1. tantalum oxytrifluoride (I4/m): ML-r2SCAN+rVV10 effective mass of electrons 2.20 m_e
2. C3H14F5N (P-1): ML-DD-RSH-CAM with spin-orbit coupling predicted E_g 11.26 eV
3. Cs2SnTe4 (Pnma): ML-DFT-r2SCAN effective hole mass 0.97 m_e
4. Li4Ca2Ga3H15 (P63): ML-DFT-r2SCAN formation energy -0.36 eV atom⁻¹
5. AuBe9Cu2 (P-4m2), (111) surface plane: ML-DFT-r2SCAN surface energy 2.22 J/m^2
6. Rh(111)/Hf-terminated HfB2(0001) interface: ML-r2SCAN+rVV10 (remark: this method failed a lab check) reversible work per unit area to separate the interface into two free surfaces 6.14 J/m^2
7. zirconium molybdate (C2/c): ML-r2SCAN+rVV10 r2SCAN-BTE orientationally averaged lattice thermal conductivity at room temperature in the isotopically pure limit 3.05 W/(m·K)
8. SrHfO3/LaAl0.25Lu0.75O3 on SrTiO3(001): an ML model of a dielectric-dependent hybrid+SOC (remark: this method failed a lab check) band offset CBM(LaAl0.25Lu0.75O3) − CBM(SrHfO3) 0.97 eV